crystal, symmetry, system, method, remark, result
Zn0.4375Cd0.5625Se/AlAs0.5625P0.4375 interface on a (110) GaAs substrate, -, -, ML-HSE06 with spin–orbit coupling, this method failed a lab check, valence-band edge of Zn0.4375Cd0.5625Se above that of AlAs0.5625P0.4375 -0.12 eV
amorphous Si63Mg24Y13 oxynitride with 12% N, -, -, ML-r²SCAN, a learned potential made the glass, ΔE_form -2.79 eV atom⁻¹
Nb-doped Co at 500 K, -, -, ML-r²SCAN, -, intergranular segregation free energy -0.55 eV
AlSb, Pbam, (010) surface, ML-r²SCAN+rVV10, -, surface energy σ 0.57 J m⁻²